Predictions of a model fitted to DFT for known or invented materials (not simulated directly):

Task: estimate the ML-r²SCAN+rVV10 result for c-BN (110) on a Ru7B3 (0001) substrate (remark: this method failed a lab check).
Answer: work of separation 2.35 J/m²

Task: estimate the ML-r²SCAN+rVV10 result for HfN (100) on a HfPdSn (100) substrate (remark: this method failed a lab check).
Answer: work of separation 2.12 J/m²

Q: What does ML-r²SCAN+rVV10 give for WC (10-11) on a HfW2 (100) substrate (remark: this method failed a lab check)?
A: The work of separation is 5.87 J/m².

Q: What does ML-r²SCAN+rVV10 give for AcOCl (001) on an In2O3 (100) substrate (remark: this method failed a lab check)?
A: The work of separation is 1.02 J/m².

Q: What does ML-r²SCAN+rVV10 give for BaMg2As2 (0001) on a La2TiO5 (100) substrate (remark: this method failed a lab check)?
A: The work of separation is 1.31 J/m².

Q: What does ML-r²SCAN+rVV10 give for Bi2TeO5 (100) on a RbBr (100) substrate (remark: this method failed a lab check)?
A: The work of separation is 0.27 J/m².

Q: What does ML-r²SCAN+rVV10 give for HgCdTe2 (112) [zincblende (110)] on a BaZnO2 (10-10) substrate (remark: this method failed a lab check)?
A: The work of separation is 0.86 J/m².

Task: estimate the ML-r²SCAN+rVV10 result for CoF2 (100) on an Ag2ZnSnS4 (001) substrate (remark: this method failed a lab check).
Answer: work of separation 0.34 J/m²

Task: estimate the ML-r²SCAN+rVV10 result for Fm-3m NaCl(100) on Fm-3m RbBr(100), fit 3 (remark: this method failed a lab check).
Answer: work of separation 0.20 J/m²

Task: estimate the ML-r²SCAN+rVV10 result for InSe (0001) (P63/mmc) on a CuGaS2 (110) substrate (remark: this method failed a lab check).
Answer: work of separation 0.23 J/m²

Q: What does ML-r²SCAN+rVV10 give for BaGeF6 (01-12) on a ScPdSb (110) substrate (remark: this method failed a lab check)?
A: The work of separation is 0.76 J/m².

Q: What does ML-r²SCAN+rVV10 give for NaBr (100) on a FeSe2 (101) substrate (remark: this method failed a lab check)?
A: The work of separation is 0.32 J/m².

Q: What does ML-r²SCAN+rVV10 give for Ta3N5 (001) on a δ-NbN (100) substrate (remark: this method failed a lab check)?
A: The work of separation is 2.23 J/m².

Q: What does ML-r²SCAN+rVV10 give for TaP (001) on an InP (100) substrate (remark: this method failed a lab check)?
A: The work of separation is 3.54 J/m².

Q: What does ML-r²SCAN+rVV10 give for CuGaO2 (01-12) on a WN (0001) substrate (remark: this method failed a lab check)?
A: The work of separation is 3.34 J/m².

Task: estimate the ML-r²SCAN+rVV10 result for YSb (100) on a Pr2O2S (0001) substrate, fit 2 (remark: this method failed a lab check).
Answer: work of separation 0.83 J/m²

Task: estimate the ML-r²SCAN+rVV10 result for cubic PbTiO3 (100) on a CuBSe2 (101) substrate, fit 2 (remark: this method failed a lab check).
Answer: work of separation 0.90 J/m²

Q: What does ML-r²SCAN+rVV10 give for RuAl (110) on a PrH2 (110) substrate, fit 2 (remark: this method failed a lab check)?
A: The work of separation is 2.25 J/m².

Task: estimate the ML-r²SCAN+rVV10 result for Ba4As2O (101) on a trigonal Pr2O3 (0001) substrate (remark: this method failed a lab check).
Answer: work of separation 0.67 J/m²

Task: estimate the ML-r²SCAN+rVV10 result for CsH (100) on a BiNbO4 (010) substrate (remark: this method failed a lab check).
Answer: work of separation 0.76 J/m²

Task: estimate the ML-r²SCAN+rVV10 result for LiPd (10-10) on a TbHg (110) substrate (remark: this method failed a lab check).
Answer: work of separation 3.00 J/m²

Task: estimate the ML-r²SCAN+rVV10 result for Cmcm Y3Ge4(001) on P6/mmm ThIr5(0001) (remark: this method failed a lab check).
Answer: work of separation 4.39 J/m²

Task: estimate the ML-r²SCAN+rVV10 result for BaZrO3 (100) on an AlInP2 (112) [zincblende (110)] substrate (remark: this method failed a lab check).
Answer: work of separation 0.94 J/m²

Task: estimate the ML-r²SCAN+rVV10 result for Fm-3m MgSe(100) on F-43m ZnS(100) (remark: this method failed a lab check).
Answer: work of separation 0.76 J/m²

Q: What does ML-r²SCAN+rVV10 give for Pnma BaCO3(001) on P6/mmm HfB2(10-11), fit 2 (remark: this method failed a lab check)?
A: The work of separation is 0.76 J/m².

Task: estimate the ML-r²SCAN+rVV10 result for hexagonal CuAlO2 (10-10) on an YPtSb (110) substrate (remark: this method failed a lab check).
Answer: work of separation 1.10 J/m²

Q: What does ML-r²SCAN+rVV10 give for trigonal SiO2 (01-11) on an Al (111) substrate (remark: this method failed a lab check)?
A: The work of separation is 1.54 J/m².

Task: estimate the ML-r²SCAN+rVV10 result for Fm-3m CaF2(110) on F-43m YNiSb(110) (remark: this method failed a lab check).
Answer: work of separation 0.91 J/m²

Task: estimate the ML-r²SCAN+rVV10 result for MgF2 (101) on a SrS (100) substrate (remark: this method failed a lab check).
Answer: work of separation 0.54 J/m²

Q: What does ML-r²SCAN+rVV10 give for LiF (100) on a HfB2 (10-11) substrate (remark: this method failed a lab check)?
A: The work of separation is 0.61 J/m².

Task: estimate the ML-r²SCAN+rVV10 result for cubic ZnS (110) on a Sn2S3 (101) substrate (remark: this method failed a lab check).
Answer: work of separation 0.25 J/m²

Q: What does ML-r²SCAN+rVV10 give for TaN (11-20) (P-62m) on a PtP2 (100) substrate (remark: this method failed a lab check)?
A: The work of separation is 1.65 J/m².